Formula	Symmetry	Case	Method	Remark	Result
Sr26MnO27	Fm-3m	(100) surface	ML-DFT-r2SCAN	-	surface energy 0.57 J/m2
amorphous Si69B22P9 oxide	-	-	ML-DFT-r2SCAN	a learned potential made the glass	static dielectric constant 3.76
Zn2Sn2WO9	P-1	Li on Zn's site, in the growth that favours it most	ML-r2SCAN with HSE06 band edges	further charges may be stable	formation energy with Fermi level in mid gap 0.86 eV
B6 Mg1 O12 Sr2	R-3	at 300 K	ML-DFT-r2SCAN	-	isotopically pure lattice thermal conductivity 3.4 W/(m K)